Estimated by a model fitted to DFT

zinc-blende GaP (F-43m), Cd on Ga's site next to Sn on Ga's site by ML-estimated HSE06 -> binding energy E<sub>b</sub> for E<sub>F</sub> at the CBM (> 0 is attractive) 0.34 eV
cubic indium(III) phosphide (F-43m), Mo<sub>In</sub>–W<sub>In</sub> center by ML-HSE06 -> binding energy E<sub>b</sub> for Mo<sub>In</sub><sup>2+</sup> + W<sub>In</sub><sup>2+</sup> ⇌ (Mo<sub>In</sub>-W<sub>In</sub>)<sup>4+</sup> (> 0 is attractive) -0.68 eV
diamond cubic elemental silicon (Fd-3m), defect pair of a substitutional S impurity and an interstitial vanadium atom by ML-HSE06 -> binding energy E<sub>b</sub> for S<sub>Si</sub><sup>0</sup> + vanadium<sub>i</sub><sup>+</sup> ⇌ (S<sub>Si</sub>-vanadium<sub>i</sub>)<sup>+</sup> (> 0 is attractive) 1.6 eV
calcium difluoride (Fm-3m), Be<sub>Ca</sub>–Nb<sub>Ca</sub> center by estimated HSE06 -> binding energy E<sub>b</sub> for Be<sub>Ca</sub><sup>0</sup> + Nb<sub>Ca</sub><sup>0</sup> ⇌ (Be<sub>Ca</sub>-Nb<sub>Ca</sub>)<sup>0</sup> (> 0 is attractive) 0.62 eV
zinc-blende cadmium(II) telluride, Si<sub>Te</sub>–Li<sub>i</sub> center by ML-predicted HSE06 -> binding energy E<sub>b</sub> for Si<sub>Te</sub><sup>2-</sup> + Li<sub>i</sub><sup>+</sup> ⇌ (Si<sub>Te</sub>-Li<sub>i</sub>)<sup>-</sup> (> 0 is attractive) 0.84 eV
sapphire (aluminium oxide), Mg<sub>Al</sub>–Mo<sub>Al</sub> center by estimated HSE06 -> binding energy E<sub>b</sub> for E<sub>F</sub> at the VBM (> 0 is attractive) 0.41 eV
hafnium zirconate (Pc), Ca<sub>Zr</sub>–O<sub>Zr</sub> center, modeled as an ordered alloy by ML-HSE06 -> binding energy E<sub>b</sub> for Ca<sub>Zr</sub><sup>2-</sup> + O<sub>Zr</sub><sup>4-</sup> ⇌ (Ca<sub>Zr</sub>-O<sub>Zr</sub>)<sup>6-</sup> (> 0 is attractive) -0.41 eV
monoclinic hafnium dioxide, V<sub>O</sub>–Cu<sub>i</sub> center by ML-estimated HSE06 -> binding energy E<sub>b</sub> for V<sub>O</sub><sup>2+</sup> + Cu<sub>i</sub><sup>+</sup> ⇌ (V<sub>O</sub>-Cu<sub>i</sub>)<sup>3+</sup> (> 0 is attractive) 0.26 eV
anatase (titania), C<sub>O</sub>–H<sub>i</sub> center by ML-HSE06 -> binding energy E<sub>b</sub> for C<sub>O</sub><sup>2-</sup> + H<sub>i</sub><sup>+</sup> ⇌ (C<sub>O</sub>-H<sub>i</sub>)<sup>-</sup> (> 0 is attractive) 0.9 eV
2H-molybdenum(IV) sulfide, Y<sub>Mo</sub>–Fe<sub>i</sub> center by ML-predicted HSE06 -> binding energy E<sub>b</sub> for neutral pair from neutral constituents (> 0 is attractive) 2.71 eV
zinc-blende gallium(III) arsenide, Hf<sub>Ga</sub>–O<sub>As</sub> center by ML-HSE06 -> binding energy E<sub>b</sub> for E<sub>F</sub> at midgap (> 0 is attractive) 0.59 eV
wurtzite ZnO (P63mc), Na on Zn's site next to Re on Zn's site by ML-estimated HSE06 -> binding energy E<sub>b</sub> for neutral pair from neutral constituents (> 0 is attractive) 3.12 eV
beta-trisilicon tetranitride (P6<sub>3</sub>/m), Ti<sub>Si</sub>–Ti<sub>Si</sub> center by estimated HSE06 -> binding energy E<sub>b</sub> for Ti<sub>Si</sub><sup>-</sup> + Ti<sub>Si</sub><sup>-</sup> ⇌ (Ti<sub>Si</sub>-Ti<sub>Si</sub>)<sup>2-</sup> (> 0 is attractive) -0.24 eV
α-quartz silicon dioxide, Ca<sub>Si</sub>–Cu<sub>i</sub> center by ML-estimated HSE06 -> binding energy E<sub>b</sub> for neutral pair from neutral constituents (> 0 is attractive) 6.89 eV
hafnon (hafnium orthosilicate), Ba<sub>Hf</sub>–V<sub>Si</sub> center by ML-estimated HSE06 -> binding energy E<sub>b</sub> for Ba<sub>Hf</sub><sup>2-</sup> + V<sub>Si</sub><sup>0</sup> ⇌ (Ba<sub>Hf</sub>-V<sub>Si</sub>)<sup>2-</sup> (> 0 is attractive) 1.68 eV
wurtzite aluminium nitride (P6<sub>3</sub>mc), Si<sub>Al</sub>–Mn<sub>i</sub> center by ML-HSE06 -> binding energy E<sub>b</sub> for Si<sub>Al</sub><sup>+</sup> + Mn<sub>i</sub><sup>+</sup> ⇌ (Si<sub>Al</sub>-Mn<sub>i</sub>)<sup>2+</sup> (> 0 is attractive) -0.4 eV